Machine-learning estimates, not calculations

Y on the Ga sublattice paired with the C-on-N substitution at nearest-neighbour distance in wurtzite GaN (P63mc) was studied in estimated HSE06, where its binding energy with the Fermi level at the valence band's top equals 0.85 eV.
The Y_Hf-Ni_i pair in m-HfO2 was studied in estimated HSE06 (remark: shallow levels aren't counted), where its transition level above valence band (-2/-3) equals 5.65 eV.
Within surrogate HSE06, the I_As-V_As pair in charge state +3 in InGaAs2 (ordered zinc-blende) is found to have an activation energy for migration of 2.53 eV.
Within estimated HSE06, the 1NN complex of a single H interstitial with the In-on-Ga substitution in zinc-blende GaP (F-43m) is found to have a binding energy when E_F lies at the conduction band's bottom of 0.09 eV.